# Approximate values from a learned model for possibly hypothetical materials

With ML-DFT (r2SCAN), we obtain for an isolated Pd solute atom in Al (aluminum) (P6$_3$/mmc) a heat of solution with respect to the pure elemental solute of -1.43 eV.
With ML-r2SCAN+rVV10, we obtain for an orthorhombic GdAlO$_3$(001)/cubic GaN(100) stack, fit 2 (remark: this method failed a lab check) a work per unit area to separate the interface into two free surfaces of 3.21 J/m2.
Calculations on the Ba$_8$Zn$_2$In$_3$(001) surface (P2/m) with ML-DFT (r2SCAN) yield a surface energy σ of 0.38 J/m2.
With ML-r2SCAN+U, we obtain for BaZnCrInMoO8 (P2) a hole mass of 8.7 m₀.
With ML-r2SCAN+rVV10, we obtain for V$_\text{Ge}^{×}$ in Ga$_4$GeSb$_2$Te (Amm2) (Ge-rich) an energy of formation of 2.15 eV.
Calculations on a rhombohedral Zr$_3$O(0001)/hexagonal GaN(11$\bar{2}$0) stack with ML-r2SCAN+rVV10 (remark: this method failed a lab check) yield a work per unit area to separate the interface into two free surfaces of 3.63 J/m2.
With an ML model of the study of a defect (r2SCAN, against HSE06's band edges), we obtain for interstitial H in InF3 (Pnma) (remark: further charges may be stable) a ΔH$_f$ of the defect at E$_F$ = E$_{VBM}$ + E$_g$/2 in its most favorable growth limit of -0.78 eV.
With ML-r2SCAN+rVV10, we obtain for the (011) surface of Zn4Sb2Te3 (P21212) a surface energy σ of 0.47 J/m2.
Calculations on the AlTc$_3$PO$_{10}$(11$\bar{1}$) surface (Cm) with an ML model of the study of adsorption in HSE06 (starting from r2SCAN's structures) yield a F adsorption energy (HSE06) of -0.46 eV.
Calculations on BaSrPrPaO$_6$ (P$\bar{1}$) with ML-DFT (r2SCAN) yield an E$_{form}$ of -3.55 eV per atom.
With ML-r2SCAN+rVV10 with HSE06 band edges, we obtain for cubic BaF$_2$(111) with an antifluorite K$_2$S(111) overlayer a valence-band edge of K$_2$S above that of BaF$_2$ of 4.64 eV.
Calculations on In0.5625Ga0.4375As0.75Sb0.25/In0.75Al0.25As0.5625Sb0.4375 on GaSb(001) with ML-HSE06 with spin–orbit coupling (remark: this method failed a lab check) yield a conduction-band edge of In$_{0.75}$Al$_{0.25}$As$_{0.5625}$Sb$_{0.4375}$ above that of In$_{0.5625}$Ga$_{0.4375}$As$_{0.75}$Sb$_{0.25}$ of 0.38 eV.
Calculations on the HoLaSi(101) surface (I4/mmm) with ML-DFT (r2SCAN) yield a workfunction of 2.64 eV.
Calculations on glassy arsenic-antimony-sulfur (13 at.% As, 17 at.% Sb and 70 at.% S) with an ML model of a learned potential yield a volumetric mass density of 3.26 g cm⁻³.
Calculations on a Zr$_3$Al/a-HfO$_2$ stack with ML-DFT (r2SCAN) (remark: a learned potential made the glass) yield an unrelaxed W$_{ad}$ of 3.33 J/m2.
Calculations on cubic CdS(110) with a cubic LiCl(100) overlayer with ML-r2SCAN+rVV10 with HSE06 band edges yield a valence-band edge of LiCl above that of CdS of -1.63 eV.
With ML-DFT (r2SCAN), we obtain for amorphous Ba67La33 oxide (remark: a learned potential made the glass) an ε$_s$ of 19.3.
With ML-r2SCAN+rVV10 with HSE06 band edges, we obtain for tetragonal ZrSiSe(001) on trigonal BaMg$_2$P$_2$(0001) (remark: this method failed a lab check) an n-type SBH of 1.53 eV.
With ML-DFT (r2SCAN), we obtain for Ru$_2$Pd (Immm) an E$_{form}$ of 0.13 eV per atom.
With ML-r2SCAN+rVV10 with HSE06 band edges, we obtain for Ce(001) on SiO2(101) (α-cristobalite structure) an n-type SBH of 2.36 eV.
With ML-DFT (r2SCAN), we obtain for a Sc$_3$Cd/a-HfO$_2$ stack (remark: a learned potential made the glass; this method failed a lab check) an effective work function of the metal on the dielectric of 3.34 eV.
With ML-r2SCAN+rVV10, we obtain for C12H8O4Cl2 (P-1) a predicted bandgap of 2.73 eV.
Calculations on AcBr$_2$F (R3m) with ML-r2SCAN+rVV10 (remark: without LO-TO splitting) yield a highest Γ-point phonon frequency of 283 cm⁻¹.
Calculations on Ge$_\text{Sb}$ in Ca$_5$Ga$_2$Sb$_6$ (Pbam) with ML-hybrid DFT (HSE06) (remark: further charges may be stable) yield an acceptor ionization energy (0/−1) of 0.10 eV.
Calculations on the (20-1) surface of Ge3AuTe6 (P21/m) with ML-r2SCAN+rVV10 yield a surface energy σ of 0.27 J/m2.
With ML-DFT (r2SCAN), we obtain for Nb$_2$Co$_3$Mn (P6$_3$/mmc) a bare plasma frequency ω$_{pl}$ of 2.25 eV.
With ML-DFT (r2SCAN), we obtain for Cu$_3$CaSe$_2$S$_2$ (Amm2) a bare plasma frequency ω$_{pl}$ of 3.02 eV.
With ML-DFT (r2SCAN), we obtain for Mn$_3$CrO$_4$ (Pmmn) a r2SCAN-BTE orientationally averaged lattice thermal conductivity at 300 K in the isotopically pure limit of 11.4 W/m·K.
Calculations on the AlN(000$\bar{1}$)–Ca$_5$Si$_3$ interface with ML-r2SCAN with HSE06 band edges (remark: this method failed a lab check) yield an n-type SBH of 2.92 eV.
With ML-DFT (PBEsol), we obtain for Ni3OAl4 (R3) a bulk modulus of 164 GPa.
Calculations on V$_\text{Zn}^{×}$ in ZnPtGa (Pnma) (Zn-rich) with ML-DFT (r2SCAN) yield an energy of formation of 0.97 eV.
Calculations on monolayer MoS2 on TaS2 with ML-r2SCAN+rVV10 with HSE06 band edges (remark: this method failed a lab check) yield an n-type SBH of 1.71 eV.